# Approximate values from a learned model for materials that may not exist (not first-principles results)

We ran ML-DFT-r2SCAN on a MgGe(SO4)3(32-51) slab (No. 161) (from the bulk band edges) and found that its ionization potential is 9.52 eV.
We ran ML-r²SCAN+rVV10 on the interface between iron(110) and rock salt-type tantalum nitride (110) (remark: this method failed a lab check) and found that its work of separation is 4.23 J/m².
When the lanthanum scandate (100)/gallium phosphide (100) heterojunction is calculated with ML-r²SCAN+rVV10 with HSE06 band edges, the valence offset (film less substrate) is -2.88 eV.
When a Na5Sn2(01-12) slab (No. 166) is calculated with ML-r²SCAN+rVV10, the work function is 2.49 eV.
We ran ML-r²SCAN+rVV10 with HSE06 band edges on the interface between iridium(111) and zinc oxide (11−20) and found that its electron barrier is 0.43 eV.
When Y7Nb2Fe6B18C3 (No. 115) is calculated with ML-DFT-r2SCAN, the bulk modulus is 180 GPa.
When an In5Sb3Te3(010) slab (No. 8) is calculated with ML-r²SCAN+rVV10, the surface energy is 0.51 J/m².
When the Zr2Pd/AlGaSb2(001) contact is calculated with ML-r²SCAN with HSE06 band edges (remark: this method failed a lab check), the electron barrier is 0.40 eV.